Surrogate-model predictions

| formula | method | remark | work of separation [J/m²] |
|---|---|---|---|
| Ta(110) [Im3̄m]/Co(111) [Fm3̄m] interface | ML-estimated r²SCAN+rVV10 | - | 4.92 |
| Ga₂O₃(0001) [R3̄c]/CdCl₂(0001) [R3̄m] interface | ML-estimated r²SCAN+rVV10 | - | 0.27 |
| Pd₃Sn(110) [Pm3̄m]/Xe(100) [Fm3̄m] interface | ML-estimated r²SCAN+rVV10 | this method failed a lab check: work of separation | 0.37 |
| HgCdTe₂(100) [P4̄m2] [zincblende (110)]/ZrS₃(001) [P2₁/m] interface | ML-estimated r²SCAN+rVV10 | - | 0.21 |
| I41/amd YSi2(001) on R-3c Ni3C(11-23) | ML-estimated r²SCAN+rVV10 | - | 3.71 |
| YGa₂(101̄1) [P6/mmm]/BiOBr(001) [P4/nmm] interface | ML-estimated r²SCAN+rVV10 | this method failed a lab check: work of separation | 0.51 |
| WC(112̄0) [P6̄m2]/ZrIr₃(110) [Pm3̄m] interface | ML-estimated r²SCAN+rVV10 | - | 5.37 |
| NbB(111) [Cmcm]/MoP(101̄0) [P6̄m2] interface | ML-estimated r²SCAN+rVV10 | - | 3.65 |